Cr₂ScSi₂ (space group P4/mbm, tetragonal)
functional: ML-r2SCAN
ħω_p (max): 2.49 eV

ZnAu₁₄Lu (space group Amm2, orthorhombic)
functional: ML-r2SCAN
ħω_p (max): 5.91 eV

CaTa2Al4 (space group I4/mmm)
functional: ML-r2SCAN
ħω_p (max): 4.49 eV

Pb₂Mg₃ (space group R3̄c, rhombohedral)
functional: ML-r2SCAN
ħω_p (max): 4.18 eV

GaIrRhTa (space group I4̄m2, tetragonal)
functional: ML-r2SCAN
ħω_p (max): 3.59 eV

Au₂La₂Sr (space group P4/mbm, tetragonal)
functional: ML-r2SCAN
ħω_p (max): 2.94 eV

Bi₂SnLa (space group P4/mmm, tetragonal)
functional: ML-r²SCAN+rVV10
ħω_p (max): 6.92 eV

Al₂AuBa (space group R3̄m, rhombohedral)
functional: ML-r2SCAN
ħω_p (max): 4.93 eV

CuMn₂Sb₃ (space group P4̄m2, tetragonal)
functional: ML-r2SCAN
ħω_p (max): 4.94 eV

KPt2Sn (space group P63/mmc)
functional: ML-r2SCAN
ħω_p (max): 6.07 eV

Mn₃WCr₂ (space group P4/mmm, tetragonal)
functional: ML-r2SCAN
ħω_p (max): 4.35 eV

ZnIrLaCa (space group Amm2, orthorhombic)
functional: ML-r2SCAN
ħω_p (max): 3.53 eV

Ta3FeRu4 (space group Pmmm)
functional: ML-r2SCAN
ħω_p (max): 4.01 eV

Co₃Mo₅ (space group Cmmm, orthorhombic)
functional: ML-r2SCAN
ħω_p (max): 4.24 eV

LiNi2Ca (space group I-4m2)
functional: ML-r2SCAN
ħω_p (max): 4.08 eV

Rh₃Pd₃Co₂V₆Al₂ (space group Pm, monoclinic)
functional: ML-r2SCAN
ħω_p (max): 2.41 eV

FPtAu₂ (space group R3̄m, rhombohedral)
functional: ML-r2SCAN
ħω_p (max): 6.39 eV

AlSn₄Sr (space group Pmma, orthorhombic)
functional: ML-r2SCAN
ħω_p (max): 5.27 eV

Zr5FeZn4 (space group P4/mmm)
functional: ML-r2SCAN
ħω_p (max): 3.04 eV

Pt₃₉Ag₁₆In₅ (space group Pbam, orthorhombic)
functional: ML-r2SCAN
ħω_p (max): 3.84 eV

Ga₃PtCa₃ (space group C2/m, monoclinic)
functional: ML-r2SCAN
ħω_p (max): 4.57 eV

LaIr4Sn6 (space group I-42m)
functional: ML-r2SCAN
ħω_p (max): 3.38 eV

Au₃Ni₈Co₁₆ (space group P3̄m1, trigonal)
functional: ML-r2SCAN
ħω_p (max): 6.06 eV

La4Ni2Mo2Pd4Rh3 (space group Cm)
functional: ML-r2SCAN
ħω_p (max): 2.99 eV